Tl4SnI6 (space group Pbam); ML-r²SCAN+rVV10 and r²SCAN; conduction-band polaron binding energy 29 meV